These notes report only estimates from a machine-learned model of what the named methods would give, not calculations or measurements. Some random noise has been added.

[ML-predicted r2SCAN+rVV10] The relaxed film-substrate work of separation for a layer of TiN(001) on a substrate of NiGe(111) (MnP structure) with a sheet density of 6.1e14 B atoms per cm² sandwiched between them (remark: this method has passed no lab check, and failed one on pairs that react) is 1.72 J/m².
Estimated neutral binding energy (referenced to the two isolated neutral defects, positive if pairing is favoured) for one Ni atom in an interstitial position and a single Ag interstitial side by side in Ge (ML-predicted HSE06): 0.62 eV.
The entry for the H_Te substitutional defect and interstitial Na side by side in zinc-blende ZnTe records the ML-predicted HSE06 pair stabilization energy (energy saved by combining two neutral defects into a neutral complex) as 1.7 eV.
Within ML-predicted r2SCAN, the interface segregation energy (lowest-energy interface site minus semiconductor bulk site) for Mo on Si(111) with the Be-on-Si substitution at the interface (remark: an idealized interface) comes to -1.9 eV.
With ML-predicted r2SCAN, the dopant segregation energy for an interstitial vanadium atom at the buried interface of Nb3Ga2-covered Si(110) (remark: an idealized interface) is -2.9 eV.
Question: For interstitial Ti at an interface site in the amorphous Al2Mg2O5/Si(001) stack (remark: an idealized interface; a learned potential made the glass), what is the segregation energy per atom (most stable interface position minus a position inside the semiconductor) in ML-predicted r2SCAN? Answer: -0.9 eV.
For reference, the ML-predicted r2SCAN interfacial dopant segregation energy for In on the Si sublattice at the interface between Ni3Ge and Si(110) (remark: an idealized interface) is about -1.4 eV.
Within ML-predicted HSE06, the total association energy (energy released when the vacancy and all dopants come together, all species neutral) for a vacancy with one Sb and one Ga on neighbouring lattice sites in germanium comes to 2.16 eV.
For the pair binding energy (neutral charge states, negative if unbound) for interstitial Li and Ta substituting for Si in adjacent positions in the silicon lattice, the ML-predicted HSE06 value is 1.0 eV.
The ML-predicted r2SCAN prediction for the impurity-modified work of separation of an interface holding 4.1 atoms of P per square nanometre between Sb(0001) and KCl(001) (rock salt structure) (remark: not checked against measurements) is 0.0 J/m2.
Next is the dopant-decorated vacancy SnAl2V in silicon, where ML-predicted HSE06 puts the total binding energy (fully separated minus clustered, neutral charge states throughout) at about 3.43 eV.
The interface segregation energy that ML-predicted r2SCAN assigns to one Zn atom in place of a host Si atom at the interface between Ca and Si(110) (remark: an idealized interface) is -1.6 eV.
When a single Ag interstitial in the interfacial region of amorphous Y0.6B0.4O1.5/Si(001) (remark: an idealized interface; a learned potential made the glass) is treated with ML-predicted r2SCAN, the interfacial segregation energy (energy at the preferred interface site, taking the semiconductor interior as zero) is -1.2 eV.
The pair dissociation energy (energy needed to split the neutral pair into isolated neutral defects) for the first-neighbour pair formed by an interstitial Ag atom and As substituting for Al in Al2O3 (R-3c), according to ML-predicted HSE06, is 2.1 eV.
The complex binding energy (sum of the two neutral formation energies minus that of the neutral pair) that ML-predicted HSE06 assigns to a pair of adjacent defects in monolayer WSe2 comprising a single Zn adatom and an extra Zn atom on the monolayer is 1.5 eV.
For Br at a site normally held by O directly beside one Sc atom in an interstitial position in rock-salt MgO, we find the ML-predicted HSE06 binding energy (cost of moving the two defects far apart, all species neutral) to be 0.1 eV.
With the ML-predicted r2SCAN functional, the best-site segregation energy (interface minus semiconductor interior) for an interface between Li (bcc) and SiGe(001) containing a substitutional B atom (remark: an idealized interface) works out to about -0.83 eV.
The value we adopt for the ML-predicted r2SCAN interfacial dopant segregation energy of interstitial B at the boundary between SiGe(001) and a film of Sr5Si3 (remark: an idealized interface) is -2.7 eV.
